Output of a DFT surrogate for real and hypothetical materials:

| compound | space group | case | functional | result |
|---|---|---|---|---|
| Rh₃Y₇ | Im3̄m | (211) facet | ML-r²SCAN | adsorption energy of CO by r2SCAN -3.1 eV |
| Mg₃Re₆B₁₄W₁₂ | P4/nmm | (111) facet | ML-RPBE | adsorption energy of O by RPBE -1.3 eV |